{"formula": "La10Mg3In9", "sg": "Cmcm", "xc": "ML-r2SCAN", "cohesive energy (E_coh) [eV atom⁻¹]": 3.55}
{"formula": "Sr5N6O20", "sg": "P-1", "xc": "ML-r2SCAN+rVV10", "cohesive energy (E_coh) [eV atom⁻¹]": 4.65}